Estimates, from a fitted model

ML-estimated thermal conductivity [W/(m K)]:
Mg0.9Ni0.1O | 13.4
KLaC2O6 (Pm-3m) | 1.72
Ca5As3S12F | 1.14
Mg8SiSn3 (Fm-3m) | 3.73
Sr0.31Ba0.69SnO3 | 3.79
Tl3NdS3 | 0.61
Ba4Hf3Se10 | 0.70
BaMgHg2Te4 | 0.366